# Properties predicted by machine learning for materials that may not exist

Calculations on SrMg₁₉Nb₃S₂O₃₀ in P2₁2₁2₁, #19 (temperature: 300) with ML-DFT (r2SCAN) yield a mean lattice thermal conductivity with one isotope of each element at 300 K by the Boltzmann equation in r2SCAN of 3.8 W/(m K).

With ML-r2SCAN+rVV10, we obtain for Ga2Ge2SeS in P3m1 a mean lattice thermal conductivity with one isotope of each element at 300 K by the Boltzmann equation in r2SCAN of 17.0 W/(m K).

Calculations on Li₄SrBi₂ in R-3m, #166 (T/K = 300) with ML-r2SCAN+rVV10 yield an isotopically pure lattice thermal conductivity of 3.13 W/(m K).

With ML-DFT (r2SCAN), we obtain for Tl₄Co₂O₉ in P6₃/mcm, #193 a mean lattice thermal conductivity with one isotope of each element at 300 K by the Boltzmann equation in r2SCAN of 4.4 W/(m K).

Calculations on CeBiO₃ in R3, #146 (T/K = 300) with ML-DFT (r2SCAN) yield an isotopically pure lattice thermal conductivity of 2.24 W/(m K).

Calculations on Ba₁₅CaTe₄Se₄O₄₀ in Cm, #8 with ML-DFT (r2SCAN) yield a mean lattice thermal conductivity with one isotope of each element at 300 K by the Boltzmann equation in r2SCAN of 0.80 W/(m K).

Calculations on Li4TcPd2F16 in C2/c (at 300 K) with ML-DFT (r2SCAN) yield an isotopically pure lattice thermal conductivity of 1.94 W/(m K).

With ML-DFT (r2SCAN), we obtain for zinc silicon phosphide (ZnSiP₂) in P-4m2, #115 (T/K = 300) an isotopically pure lattice thermal conductivity of 44 W/(m K).